compound	space group	case	theory	remark	result
TbInBi3B3O12	Pnma, No. 62	-	ML-r²SCAN	-	static dielectric constant ε_0 22.3
YSc2Ag6As3S12	I-42m, No. 121	-	ML-GW (G0W0@r2SCAN)	-	estimated bandgap 2.06 eV
CaYPt6	P4/mmm	-	ML-r²SCAN	-	intraband plasma energy at the r2SCAN level 4.93 eV
CaAl2O4	Pnma	(011) surface	ML-RPBE	-	E_ad of O using RPBE 1.98 eV
lithium hexafluorotantalate	R-3, No. 148	S_F	ML-DD-RSH-CAM	further charges may be stable	trap level E_t − E_v (0/−) 8.33 eV
NaBaPS4	P21/m, No. 11	-	ML-HSE	-	estimated bandgap 3.48 eV
GdInRuSi6	Pbam, No. 55	-	ML-HSE	-	estimated bandgap 0.00 eV
La2MgVN(201) surface	P4/mmm, No. 123	-	ML-RPBE	-	DFT-RPBE NH2 adsorption energy -1.17 eV